Neural-network predictions for possibly hypothetical materials (not simulated directly).

amorphous Ga82Ti10Mg8 oxide by ML-r2SCAN (remark: a learned potential made the glass) -> formation energy per atom -2.38 eV/atom
amorphous Y47Si39Al14 oxynitride with 20% N by ML-r2SCAN (remark: a learned potential made the glass) -> formation energy per atom -2.97 eV/atom
tantalum silicon aluminum strontium oxide glass (Si/(Ta+Si+Al+Sr) = 0.28, Al/(Ta+Si+Al+Sr) = 0.13, Sr/(Ta+Si+Al+Sr) = 0.06) by ML-r2SCAN (remark: a learned potential made the glass) -> formation energy per atom -2.99 eV/atom
amorphous As44Y40Ta16 oxide by ML-r2SCAN (remark: a learned potential made the glass) -> formation energy per atom -2.83 eV/atom
magnesium silicon lanthanum aluminum oxide glass (Si/(Mg+Si+La+Al) = 0.29, La/(Mg+Si+La+Al) = 0.24, Al/(Mg+Si+La+Al) = 0.1) by ML-r2SCAN (remark: a learned potential made the glass) -> formation energy per atom -3.18 eV/atom
silicon magnesium tantalum oxide glass (Mg/(Si+Mg+Ta) = 0.15, Ta/(Si+Mg+Ta) = 0.12) by ML-r2SCAN (remark: a learned potential made the glass) -> formation energy per atom -2.91 eV/atom
amorphous La60Si32Y8 oxynitride with 27% N by ML-r2SCAN (remark: a learned potential made the glass) -> formation energy per atom -2.88 eV/atom
strontium gallium oxide glass (Ga/(Sr+Ga) = 0.36) by ML-r2SCAN (remark: a learned potential made the glass) -> formation energy per atom -2.73 eV/atom
silicon lanthanum magnesium titanium oxide glass (La/(Si+La+Mg+Ti) = 0.12, Mg/(Si+La+Mg+Ti) = 0.09, Ti/(Si+La+Mg+Ti) = 0.06) by ML-r2SCAN (remark: a learned potential made the glass) -> formation energy per atom -3.03 eV/atom
amorphous La54Se31Mg15 oxide by ML-r2SCAN (remark: a learned potential made the glass) -> formation energy per atom -2.82 eV/atom
Ga–Ge–Se–S glass (11 at.% Ga, 38 at.% Ge, 32 at.% Se and 19 at.% S) by ML-r2SCAN+D3 (remark: a learned potential made the glass) -> formation energy per atom -0.25 eV/atom
YSiZrON glass (19.2 at.% Y, 17.6 at.% Si, 3.2 at.% Zr, 39.6 at.% O and 20.4 at.% N) by ML-r2SCAN (remark: a learned potential made the glass) -> formation energy per atom -2.72 eV/atom